# Machine-learning estimates (not first-principles results)

[an ML model of the study of a defect (r2SCAN+rVV10, against HSE06's band edges)] CaSnSb2 (I-42d), Sr incorporated on the Ca sublattice (SrCa) (remark: further charges may be stable): defect formation energy for a midgap Fermi level, minimized over the allowed atomic chemical potentials = 0.3 eV
[ML-r2SCAN+rVV10] Sr3Cr2Sn2S2O11 (I4/mmm): ΔH_f = -2.3 eV/atom